Estimates, from a fitted model

# ML-estimated average atomic volume [Å³ per atom]; ML-estimated θ_D [kelvin]
Ni2Ba: 20.0, 177
BiY3Eu6O15: 14.89, 373
ZnH2Sn4O6N4: 11.51, 428
GaLaSeF4 (I-4): 15.97, 293
AsN (Fm-3m): 12.82, 432
Li4AgGdO9: 10.66, 412
Ga2Dy3As3S15: 22.9, 257
PbS2: 23.6, 206
LuFe0.7Ru0.3: 18.83, 248
LaCoPO5: 12.31, 452
Na2TeMoO6: 14.60, 305
H4Co: 6.11, 563
Ta5Ge19O19: 16.81, 328
Sm2Te7Cl2O17 (P2/c): 16.72, 248
Hf2As7Ru12: 14.74, 346
Sr12Ge17B8O58 (P-4): 12.63, 466
Co21Al6Sb2: 12.12, 363
PbMg3Ba2: 33.3, 192
TaLi2H15S11: 15.58, 225
Ge3SbS7: 25.0, 216
Nb2LaSi2: 19.60, 376
Cr2P4Ba3O16 (P2_1/c): 13.87, 370
Zn3Gd2As4S16: 23.4, 242
MnH8Tc4I4: 17.39, 180
La2P7Cl: 21.8, 334
TlGe2: 23.3, 156
Na2PdI2Br4: 31.9, 122
Al3Cs3As4 (Pnna): 31.3, 181
Ga2Si3: 18.67, 413
AgZn4As3O12: 12.90, 372
BSe3Tb: 22.2, 238
ErFe3Mo2O12: 12.66, 416